Task: estimate the ML-r2SCAN meta-GGA result for V4SiSe8 in F-43m.
Answer: enthalpy of formation -0.87 eV per atom

Q: What does ML-r2SCAN meta-GGA give for Au2 La2 Zn15 in R$\bar{3}$m?
A: The enthalpy of formation is -0.32 eV per atom.

Q: What does ML-r²SCAN+rVV10 give for Hf$_3$Sc$_3$H$_4$C$_{35}$ in R$\bar{3}$m?
A: The enthalpy of formation is -0.07 eV per atom.

Q: What does ML-r2SCAN meta-GGA give for Ca8 Ru1 in P$\bar{6}$2m?
A: The enthalpy of formation is 0.02 eV per atom.

Q: What does ML-r2SCAN meta-GGA give for Ni1 Sc2 Sn6 in Pmmm?
A: The enthalpy of formation is -0.33 eV per atom.

Q: What does ML-r2SCAN meta-GGA give for La4 Nb1 Sn4 Ti7 in Cmcm?
A: The enthalpy of formation is -0.41 eV per atom.

Task: estimate the ML-r2SCAN meta-GGA result for Au5 Ca6 Sb1 in Immm.
Answer: enthalpy of formation -0.87 eV per atom

Q: What does ML-r2SCAN meta-GGA give for Al1 Sn1 V6 in Pm$\bar{3}$?
A: The enthalpy of formation is -0.13 eV per atom.

Q: What does ML-r²SCAN0 give for Ga5 Ir1 O12 Sc2 in I$\bar{4}$?
A: The enthalpy of formation is -2.39 eV per atom.

Task: estimate the ML-r²SCAN+U result for Cl1 Cu1 Mn1 O5 Te1 in Pna2$_1$.
Answer: enthalpy of formation -1.29 eV per atom

Task: estimate the ML-r²SCAN+U result for Ba2Mn2AlWO9 in C2.
Answer: enthalpy of formation -2.72 eV per atom

Q: What does ML-r2SCAN meta-GGA give for Ba12La6NiPt11Au4 in R3?
A: The enthalpy of formation is -0.87 eV per atom.

Q: What does ML-r²SCAN+rVV10 give for Na2 Pu1 S6 Y2 in C2/m?
A: The enthalpy of formation is -2.02 eV per atom.

Q: What does ML-r²SCAN+rVV10 give for Cd1 Hf1 Te4 in P2/m?
A: The enthalpy of formation is -0.57 eV per atom.

Q: What does ML-r2SCAN meta-GGA give for Ag1 Au4 Ba5 in I23?
A: The enthalpy of formation is -0.66 eV per atom.

Task: estimate the ML-r²SCAN+U result for Li$_3$PuO$_4$(OH)$_2$·2H$_2$O in P2$_1$/c.
Answer: enthalpy of formation -1.77 eV per atom